Machine-learning estimates, not calculations

Within ML-estimated r²SCAN+rVV10, the Sc5Si3 (10-10)/SrHg (100) interface is found to have an interface separation energy of 1.96 J/m².
Within ML-estimated r²SCAN+rVV10, the Zr3AlN (001)/Ag2SO4 (111) interface (remark: this method failed a lab check: work of separation) is found to have an interface separation energy of 2.39 J/m².